Surrogate-model predictions

N_F–V_F pair in charge state -3 in orthorhombic YF3 was studied in surrogate r2SCAN, where its migration barrier equals 2.02 eV.
Within ML-predicted r2SCAN, vacancy-mediated fluorine diffusion in Sc2O3 (space group Ia-3) (bixbyite, on O's site, paired with a vacancy of O, charge +3) is found to have a migration barrier of 1.15 eV.
Nb_Ga with a neighbouring V_Ga in charge state -1 in Ga2O3 (β-phase) was studied in ML-r2SCAN, where its energy barrier for diffusion (excluding formation) equals 2.68 eV.
Bi atom at an interstitial site in the +3 charge state in ZrSiO4 (space group I41/amd) (zircon-type) was studied in ML-estimated r2SCAN, where its diffusion barrier equals 0.95 eV.
Within surrogate HSE06, the interstitial Pd atom [0] in zinc-blende ZnTe is found to have a long-range migration barrier of 0.34 eV.
Lu substituting Si and migrating via a Si vacancy [-2] in 3C-SiC was studied in estimated r2SCAN, where its kinetic barrier to long-range diffusion equals 4.14 eV.
Within surrogate HSE06, the Re_Al-V_Al pair, q = -2 in α-Al2O3 is found to have a migration barrier of 2.95 eV.
Diffusing Cl interstitials carrying total charge -1 in MoS2 (bulk 2H) was studied in estimated HSE06, where its migration energy equals 0.86 eV.
Interstitially diffusing Mn, q = +1 in SnO (space group P4/nmm) (tetragonal) was studied in ML-predicted r2SCAN, where its migration barrier equals 0.64 eV.
The +2 state of Hf on interstitial sites in anatase TiO2 was studied in ML-predicted r2SCAN, where its energy barrier for diffusion (excluding formation) equals 1.73 eV.
Re interstitial with charge 0 in ZrO2 (space group P21/c) (monoclinic) was studied in ML-estimated HSE06, where its rate-limiting migration barrier equals 2.6 eV.
Vacancy-mediated As_Se (V_Se partner) [+1] in zinc-blende ZnSe was studied in surrogate r2SCAN, where its migration barrier equals 1.67 eV.
Substitutional W on the Si sublattice diffusing with a Si vacancy in C54 TiSi2 was studied in ML-r2SCAN, where its kinetic barrier to long-range diffusion equals 1.87 eV.
The interstitial Ag atom [0] in quartz-type GeO2 was studied in ML-r2SCAN, where its migration barrier equals 0.2 eV.
Within ML-estimated r2SCAN, Be migration by the interstitial mechanism in CaF2 (space group Fm-3m) (fluorite-type, charge +2) is found to have a long-range migration barrier of 0.97 eV.
Within ML-predicted r2SCAN, migration of interstitial Mo in SnO2 (space group P42/mnm) (rutile, charge +2) is found to have a migration barrier of 1.3 eV.
Within ML-estimated r2SCAN, the 0 state of Pd in interstitial configuration in zinc-blende GaAs is found to have a migration enthalpy of 0.29 eV.
Within surrogate r2SCAN, Mg on Si moving with a neighbouring V_Si in NiSi (space group Pnma) (orthorhombic) is found to have a long-range migration barrier of 1.98 eV.
Within surrogate r2SCAN, the +1 state of Cu on interstitial sites in bulk 2H-WSe2 is found to have a hopping barrier for long-range diffusion of 0.66 eV.
Be_Y–V_Y pair [-4] in rhombohedral YOF was studied in ML-predicted HSE06, where its migration barrier equals 2.49 eV.
Within surrogate HSE06, diffusing Te interstitials [+2] in SiO2 (space group P3221) (α-quartz) is found to have a migration enthalpy of 0.62 eV.
Within estimated HSE06, the +3 state of N-site I with an adjacent N vacancy in BN (space group P63/mmc) (hexagonal) is found to have a diffusion barrier of 5.5 eV.
The As interstitial [+5] in InGaZnO4 (ordered crystalline) was studied in ML-estimated r2SCAN, where its migration enthalpy equals 2.1 eV.
Within surrogate r2SCAN, vacancy-mediated F_O (V_O partner) in charge state +1 in BeO (space group P63mc) (wurtzite) is found to have a rate-limiting migration barrier of 4.68 eV.
Within surrogate r2SCAN, Pd_int in charge state +1 in monoclinic HfO2 is found to have a migration enthalpy of 2.83 eV.
Within ML-r2SCAN, interstitial Br diffusion in Si (space group Fd-3m) (diamond-cubic, charge -1) is found to have a diffusion barrier of 1.02 eV.
Interstitial chromium diffusion in Si2N2O (space group Cmc21) (orthorhombic, charge +3) was studied in ML-estimated r2SCAN, where its migration barrier equals 0.7 eV.
Within ML-estimated HSE06, mobile interstitial N with charge -3 in ZnO (space group P63mc) (wurtzite) is found to have a migration barrier of 1.71 eV.